Estimates for ideal, clean interfaces

{"formula": "rhombohedral B (01-12) grown on B1 KI (100)", "xc": "surrogate r2SCAN+rVV10", "work of separation [J/m²]": 0.53}
{"formula": "tetragonal FePt (100) grown on rhombohedral Ge4As2Te7 (0001)", "xc": "surrogate r2SCAN+rVV10", "remark": "this method failed a lab check: work of separation", "work of separation [J/m²]": 1.74}
{"formula": "Ru(0001) on TaN-ended Ta2N(11−21) (ε-Fe2N structure)", "xc": "surrogate r2SCAN+rVV10", "remark": "this method has passed no lab check, and failed one on pairs that react", "work of separation [J/m²]": 5.06}
{"formula": "cubic Pd16S7 (110) grown on body-centered cubic V (110)", "xc": "surrogate r2SCAN+rVV10", "work of separation [J/m²]": 4.62}